According to ML-r2SCAN with HSE06 band edges, P on Al's site in Al12In7As2P17 (Cc) (remark: further charges may be stable) has a (+1/0) thermodynamic transition level above the valence band edge of 1.4 eV.
At the ML-hybrid DFT (HSE06) level, C22H36Br6NiO2S4 (P-1) shows an estimated band-gap energy of 3.2 eV.
At the ML-DFT (r2SCAN) level, cesium metatantalate (Pbcm) shows an εs of 9.
According to ML-r2SCAN+rVV10, Br3OOs (P4_2/mnm) has a mh* of 0.7 mₑ.
According to ML-r2SCAN+rVV10, cubic GeTe(111) grown on L12 NbIr3(110) (remark: this method failed a lab check) has a work of separation (WoS) of 3.5 J/m^2.
At the ML-r2SCAN with HSE06 band edges level, W on N-terminated diamond(111) (remark: this method failed a lab check) shows an n-type Schottky barrier of 2.4 eV.
At the ML-DFT (r2SCAN) level, Mn2TiGa (P4/mmm) shows an intraband plasma frequency of 4.1 eV.
At the ML-r2SCAN+rVV10 with HSE06 band edges level, tetragonal TiAl3(001)/cubic AlP(100) (remark: this method failed a lab check) shows an n-type Schottky barrier of 1.0 eV.
According to ML-DFT (r2SCAN), neutral V_Cu in Cu2Na2S4Sn (Ibam) (Cu-rich) has a defect formation energy of 0.4 eV.
At the ML-r2SCAN+rVV10 with HSE06 band edges level, a CuAu(101)/ZrSiO4(100) stack shows an n-type Schottky barrier of 2.2 eV.
According to ML-DFT (r2SCAN), AuGa2/4H-SiC(0001) has a γ_int of 1.6 J/m^2.
According to ML-DFT (r2SCAN), Hf5Re (Cmmm) has an E_f of -0.1 eV atom⁻¹.
According to ML-HSE06+SOC, the In0.125Al0.8125Ga0.0625N–In0.0625Ga0.9375N heterointerface, pseudomorphic on GaN(0001) (remark: this method failed a lab check) has a conduction band lineup (In0.0625Ga0.9375N measured from In0.125Al0.8125Ga0.0625N) of -0.7 eV.
According to ML-DFT (r2SCAN), AgBa2NRu (P4/mmm) has a shear modulus of 29 GPa.
At the ML-r2SCAN+rVV10 level, 54.4ZrO2-26.6Ta2O5-19HfO2 glass (mol%) (remark: a learned potential made the glass) shows a dens. of 7.2 g/cc.
At the ML-DFT (r2SCAN) level, the (-111) surface of Mg3ZnIn8Ag8O20 (P1) (from the bulk band edges) shows an ionization energy of 5.4 eV.
At the ML-r2SCAN+U level, the CaO8P2V (001) surface (C2/m) shows a surface energy γ of 0.8 J/m^2.
At the ML-DFT (r2SCAN) level, CoAl/AlSb(001) shows a γ_int of 1.2 J/m^2.
According to ML-DFT-PBEsol, BaSb2Sc8SnTe7 (P2_1) has a shear modulus of 30 GPa.
At the ML-r2SCAN+rVV10 level, CH3BrH3C4H5O6 (P21) shows a CBM effective mass of 8 mₑ.
According to ML-DFT (r2SCAN), the (110) surface of La2Er2VIn8Fe4 (P2) has a vacuum work function of 3.8 eV.
According to ML-r2SCAN+rVV10, C8H5NO5 (P2_1/c) has a mh* of 9 mₑ.
At the ML-r2SCAN+rVV10 level, the S–Pb exchange defect in lead monosulfide (Fm-3m) (charge: 0) shows a formation energy of a pair of neighbouring anti-site defects of 4.5 eV.
At the ML-r2SCAN with HSE06 band edges level, V_Se in Cs2Hg6S3Se4 (P3m1) (remark: further charges may be stable) shows a (+1/0) thermodynamic transition level above the valence band edge of 0.7 eV.
According to ML-r2SCAN+rVV10 with HSE06 band edges, a Ba(110)/corundum-structured In2O3(01−12) stack has an n-type Schottky barrier of -0.7 eV.
At the ML-r2SCAN+rVV10 with HSE06 band edges level, P4/mcc TaTe4(100) on P-43m Cu3VS4(110) (remark: this method failed a lab check) shows an n-type Schottky barrier of 1.5 eV.
According to ML-DFT (r2SCAN), a neutral Si vacancy in Sr2CaSi2O7 (P-421m) (Si-rich) has a defect formation energy of 12.4 eV.
At the ML-r2SCAN+rVV10 level, Ba6S3Se5Sn2 (R3) shows a CBM effective mass of 0.9 mₑ.
According to ML-r2SCAN+rVV10, Br6La3N (Pbca) has a shear modulus of 17 GPa.
At the ML-DFT (r2SCAN) level, the Ca5Ga6S24V4 (211) surface (I4_122) shows a surface energy γ of 0.4 J/m^2.
According to ML-r2SCAN with HSE06 band edges, Zr2Co on InP(001) (remark: this method failed a lab check) has an n-type Schottky barrier of 0.2 eV.
According to ML-DFT (r2SCAN), magnesium gallium oxide (P2_13) (remark: without LO-TO splitting) has an ω_max(Γ) of 721 cm-1.